Estimated by a model fitted to DFT

We ran ML-estimated r2SCAN+rVV10 on cubic Rb$_2$O(111) covered by cubic Al(111) (remark: this method failed a lab check: work of separation) and found that its work of separation W$_{sep}$ is 0.4 J/m².
When cubic C(111) covered by orthorhombic Sc$_2$Se$_3$(001) is calculated with ML-estimated r2SCAN+rVV10, the work of separation W$_{sep}$ is 1.7 J/m².
We ran ML-estimated r2SCAN+rVV10 on cubic Na$_2$O(111) covered by orthorhombic PtGe$_2$(101) (remark: this method failed a lab check: work of separation) and found that its work of separation W$_{sep}$ is 0.8 J/m².
We ran ML-estimated r2SCAN+rVV10 on tetragonal Cu$_2$WS$_4$(001) covered by cubic PtIn$_2$(111) (remark: this method failed a lab check: work of separation) and found that its work of separation W$_{sep}$ is 0.4 J/m².
When P63/mmc Ta2GaC(0001) on Fm-3m YH2(110) is calculated with ML-estimated r2SCAN+rVV10, the work of separation W$_{sep}$ is 2.1 J/m².
When P213 RuSi(100) on Pnnm CaBr2(010) is calculated with ML-estimated r2SCAN+rVV10, the work of separation W$_{sep}$ is 0.6 J/m².
We ran ML-estimated r2SCAN+rVV10 on Fm-3m PbTe(100) on Fm-3m Li3Sb(100) and found that its work of separation W$_{sep}$ is 1 J/m².
When TiO$_2$(101) (I4$_1$/amd) covered by cubic ZrB$_{12}$(110) is calculated with ML-estimated r2SCAN+rVV10 (remark: this method failed a lab check: work of separation), the work of separation W$_{sep}$ is 2 J/m².
When monoclinic InGa$_3$N$_4$(010) [wurtzite (11-20)] covered by orthorhombic AlO$_2$H(100) is calculated with ML-estimated r2SCAN+rVV10, the work of separation W$_{sep}$ is 1.1 J/m².
We ran ML-estimated r2SCAN+rVV10 on rhombohedral Ba$_3$As$_2$O$_8$(0001) covered by orthorhombic Ca$_3$VN$_3$(010) and found that its work of separation W$_{sep}$ is 0.8 J/m².
We ran ML-estimated r2SCAN+rVV10 on rhombohedral Ga$_7$Te$_{10}$(01-12) covered by cubic K$_2$Te(110) and found that its work of separation W$_{sep}$ is 0.6 J/m².
When cubic Ta$_3$Al$_2$C(110) covered by monoclinic TaSe$_3$(10-2) is calculated with ML-estimated r2SCAN+rVV10, the work of separation W$_{sep}$ is 1.9 J/m².
When Cd(0001) on top of WO$_3$(001) is calculated with ML-estimated r2SCAN+rVV10 (remark: this method failed a lab check: a work of adhesion's change between two substrates), the work of separation W$_{sep}$ is 0.6 J/m².
When hexagonal Ti(0001) covered by cubic ThN(100) is calculated with ML-estimated r2SCAN+rVV10, the work of separation W$_{sep}$ is 3 J/m².
We ran ML-estimated r2SCAN+rVV10 on Cmcm BaZnOS(110) on P63mc CdS(10-10) and found that its work of separation W$_{sep}$ is 0.9 J/m².
When Cu(001) on top of ScN(001) is calculated with ML-estimated r2SCAN+rVV10 (remark: this method failed its lab check), the work of separation W$_{sep}$ is 1.6 J/m².
When cubic Ni$_3$Si(111) covered by hexagonal VB$_2$(10-12) is calculated with ML-estimated r2SCAN+rVV10, the work of separation W$_{sep}$ is 4.2 J/m².
We ran ML-estimated r2SCAN+rVV10 on Im-3m Cr(110) on Cmcm FeAl6(001) and found that its work of separation W$_{sep}$ is 3.8 J/m².
When orthorhombic IrSi(011) covered by cubic GdSb(100) is calculated with ML-estimated r2SCAN+rVV10, the work of separation W$_{sep}$ is 2.1 J/m².
We ran ML-estimated r2SCAN+rVV10 on hexagonal WS$_2$(0001) covered by cubic LaNi$_2$(100) (remark: this method failed a lab check: work of separation) and found that its work of separation W$_{sep}$ is 1.2 J/m².
We ran ML-estimated r2SCAN+rVV10 on hexagonal Hf$_5$Ge$_3$(10-11) covered by orthorhombic Ga(100) and found that its work of separation W$_{sep}$ is 2.6 J/m².
When rhombohedral AgScO$_2$(0001) covered by 4H SiC(0001)A is calculated with ML-estimated r2SCAN+rVV10, the work of separation W$_{sep}$ is 2 J/m².
When cubic YZn(110) covered by cubic LuPd(110) is calculated with ML-estimated r2SCAN+rVV10, the work of separation W$_{sep}$ is 2.7 J/m².
We ran ML-estimated r2SCAN+rVV10 on P-6m2 WC(11-20) on I4/mcm Nb5Si3(110) and found that its work of separation W$_{sep}$ is 4.4 J/m².
We ran ML-estimated r2SCAN+rVV10 on cubic Al(110) covered by hexagonal NbN(10-11) and found that its work of separation W$_{sep}$ is 3 J/m².
When Fm-3m InTe(111) on Cmc21 K2Se3(110) is calculated with ML-estimated r2SCAN+rVV10 (remark: this method failed a lab check: work of separation), the work of separation W$_{sep}$ is 0.6 J/m².
We ran ML-estimated r2SCAN+rVV10 on P6/mmm AlB2(10-12) on I-42m Ag2BaGeS4(001) (remark: this method failed a lab check: work of separation) and found that its work of separation W$_{sep}$ is 1 J/m².
When Rh(001) on WO2(100) (tugarinovite structure) is calculated with ML-estimated r2SCAN+rVV10 (remark: this method has passed no lab check, and failed one on pairs that react), the work of separation W$_{sep}$ is 2.4 J/m².
When cubic GaAs(110) covered by cubic TaIr$_3$(111) is calculated with ML-estimated r2SCAN+rVV10 (remark: this method failed a lab check: work of separation), the work of separation W$_{sep}$ is 2.6 J/m².
When cubic Cu$_3$VS$_4$(100) covered by monoclinic Hf$_2$Te(001) is calculated with ML-estimated r2SCAN+rVV10 (remark: this method failed a lab check: work of separation), the work of separation W$_{sep}$ is 1.1 J/m².
When trigonal Pr$_2$O$_2$Se(0001) covered by cubic Ta(111) is calculated with ML-estimated r2SCAN+rVV10 (remark: this method failed a lab check: work of separation), the work of separation W$_{sep}$ is 2.2 J/m².
When orthorhombic PdSi(011) covered by hexagonal ZrB$_2$(10-11) is calculated with ML-estimated r2SCAN+rVV10, the work of separation W$_{sep}$ is 2.7 J/m².